| Crystal | Theory | Conduction offset (film less substrate) [eV] |
|---|---|---|
| SiC2N4(110)/BaHI(001) heterostructure | ML-r2SCAN+rVV10 with HSE06 band edges | 0.61 |
| LaCuO2(01-12)/NiWO4(120) heterostructure | ML-r2SCAN+rVV10 with HSE06 band edges | 1.03 |
| SrF2(111)/BaO(100) heterostructure | ML-r2SCAN+rVV10 with HSE06 band edges | 0.93 |
| YN(100)/AlN(11-20) heterostructure | ML-r2SCAN+rVV10 with HSE06 band edges | -3.42 |
| ZrSiO4(100)/InGaP2(100) [zincblende (110)] heterostructure, coincidence cell 3 | ML-r2SCAN+rVV10 with HSE06 band edges | 1.11 |
| P63mc GaN(10-10) on P-3m1 MgI2(0001) | ML-r2SCAN+rVV10 with HSE06 band edges | -0.34 |
| CuBr(110)/ThO2(110) heterostructure | ML-r2SCAN+rVV10 with HSE06 band edges | -1.47 |
| InP(110)/tetragonal ZrO2(101) heterostructure, coincidence cell 2 | ML-r2SCAN+rVV10 with HSE06 band edges | -1.33 |